Rough figures, taken from calculations and perturbed at random

compound; symmetry; system; theory; remark; result
HfSiO4; #141; Be interstitial migration, zircon-type, q = +2; approximate r2SCAN; -; migration barrier along [0 0 1] 0.34 eV
wurtzite GaN; #186; Be at the Ga position neighboring Cd at the Ga position; approximate HSE06; the host may rearrange around Be_Ga–Cd_Ga(+1); ε(1+/1-) − Ev 1.18 eV
monoclinic HfO2; #14; C at the O position neighboring Lu at the Hf position; approximate HSE06; -; ε(2+/0) − Ev 2.99 eV
BAs; #216; diffusion of B-site La via B vacancies, zinc-blende, q = -3; approximate r2SCAN; -; ΔEm for 3D migration 3.2 eV
2H-AlN; -; S at the N position neighboring Y at the Al position; approximate HSE06; -; Eb (positive if bound) for (S_N–Y_Al)⁰ from S_N⁰ + Y_Al⁰ -0.55 eV
C-type Sc2O3; -; Sc vacancy neighboring a H interstitial; approximate HSE06; -; Eb (positive if bound) for EF = Ev + Eg/2 2.12 eV
InP; #216; W interstitial migration, zinc-blende, q = +1, unpaired electrons: 1; approximate r2SCAN; "The search reached its limit of time before it had tried every likely hop, so a lower path is likelier than usual; If the spin changes on the way, to 3 unpaired electrons, the barrier in r2SCAN could be as low as 0.95 eV; If the spin changes on the way, to 3 unpaired electrons, the barrier in HSE06 could be as low as 0.78 eV"; ΔEm for 3D migration 1.57 eV
zinc-blende Si0.5Ge0.5; -; O interstitial neighboring an O interstitial, compositionally ordered alloy; approximate HSE06; -; Eb (positive if bound) for p-type limit, EF = Ev -0.02 eV